{"compound": "amorphous Bi91Mg9 oxide", "method": "ML-r²SCAN with HSE06's shift", "remark": "a learned potential made the glass; this method failed a lab check", "estimated Eg (Tauc) [eV]": 2.97}
{"compound": "A15 wolfram", "system": "dilute solid solution of tantalum", "method": "ML-r2SCAN", "solution energy relative to the elemental solute [eV]": -0.14}
{"compound": "Cu host with Au solute at T = 900 K", "method": "ML-r2SCAN", "ΔG_seg at grain boundaries [eV]": -0.32}
{"compound": "Li8TaNbV2Cu4S16", "space_group": "P-4m2", "method": "ML-HSE06", "estimated Eg [eV]": 2.45}
{"compound": "GaP0.4375As0.5625–MgSe heterointerface on a (110) In0.297Ga0.703As substrate", "method": "ML-HSE06 + spin-orbit coupling", "remark": "this method failed a lab check", "valence band offset ΔEv (positive if lower in MgSe) [eV]": 1.77}
{"compound": "P63/mmc Hf(0001) on P4/nmm Ba2OTe(001)", "method": "ML-r²SCAN+rVV10 with HSE06 band edges", "remark": "this method failed a lab check", "Schottky barrier height for electrons [eV]": -0.04}
{"compound": "Si3S4", "space_group": "C2/m", "system": "S migration by the vacancy mechanism, path: the easiest", "method": "ML-r²SCAN on a learned potential's paths", "E_mig [eV]": 0.96}
{"compound": "EuZrSi2O7", "space_group": "C2, No. 5", "system": "O vacancy (V_O)", "method": "ML-r²SCAN with HSE06 band edges", "remark": "further charges may be stable", "(+/0) thermodynamic transition level above the valence band edge [eV]": 1.17}